Surrogate-model predictions

ML-r2SCAN+rVV10 predicts that Os (0001) [P6$_3$/mmc] with a RuAl (111) [Pm$\bar{3}$m] overlayer has a work of separation of 4.84 J/m².

ML-r2SCAN+rVV10 predicts that SiO$_2$ (100) [P4$_1$2$_1$2] with a RbAlF$_4$ (001) [P4/mbm] overlayer has a work of separation of 0.4 J/m².

ML-r2SCAN+rVV10 gives Sr$_3$SiO (010) [Pnma] with a ZrRu (100) [Pm$\bar{3}$m] overlayer (remark: this method failed a lab check: work of separation) a work of separation of 1.54 J/m².

ML-r2SCAN+rVV10 predicts that P63/mmc TiSe(10-10) on Pnma Na2S5(001) (remark: this method failed a lab check: work of separation) has a work of separation of 1.27 J/m².

ML-r2SCAN+rVV10 gives Pm-3m YZn(110) on Pmc21 InGaN2(010) [wurtzite (10-10)] (remark: this method failed a lab check: work of separation) a work of separation of 2.62 J/m².

ML-r2SCAN+rVV10 predicts that LaGa$_2$ (0001) [P6/mmm] with a Hf$_2$Te (001) [C2/m] overlayer has a work of separation of 1.5 J/m².

ML-r2SCAN+rVV10 gives ZnAs (001) [Pbca] with a MoSi$_2$ (001) [I4/mmm] overlayer (remark: this method failed a lab check: work of separation) a work of separation of 1.41 J/m².

ML-r2SCAN+rVV10 predicts that AlGaAs$_2$ (001) [P$\bar{4}$m2] [zincblende (100)] with a PaAs (100) [Fm$\bar{3}$m] overlayer (remark: this method failed a lab check: work of separation) has a work of separation of 1.63 J/m².

ML-r2SCAN+rVV10 gives Au (110) [Fm$\bar{3}$m] with a Pt (100) [Fm$\bar{3}$m] overlayer a work of separation of 3.3 J/m².

ML-r2SCAN+rVV10 predicts that P63/mmc TaS2(0001) on I-42d AgGaTe2(110) (remark: this method failed a lab check: work of separation) has a work of separation of 0.27 J/m².

ML-r2SCAN+rVV10 predicts that Li$_2$CN$_2$ (100) [I4/mmm] with a ZrS (001) [P4/nmm] overlayer (remark: this method failed a lab check: work of separation) has a work of separation of 0.6 J/m².

ML-r2SCAN+rVV10 gives Au (111)/NaCl (110) (rock salt type) (remark: this method failed a lab check: a work of adhesion's change between two substrates) a work of separation of 0.46 J/m².

ML-r2SCAN+rVV10 predicts that P42/mnm CrO2(110) on Fm-3m CaO(100) (remark: this method failed a lab check: work of separation) has a work of separation of 1.16 J/m².

ML-r2SCAN+rVV10 predicts that Ta(110) on OsO2(110) (rutile structure) (remark: this method has passed no lab check, and failed one on pairs that react) has a work of separation of 4.57 J/m².

ML-r2SCAN+rVV10 predicts that Cr (110) [Im$\bar{3}$m] with a Pb (110) [Fm$\bar{3}$m] overlayer has a work of separation of 2.02 J/m².

ML-r2SCAN+rVV10 gives Pt$_3$Si (11$\bar{1}$) [C2/m] with a Pd$_2$Si (0001) [P$\bar{6}$2m] overlayer a work of separation of 3.2 J/m².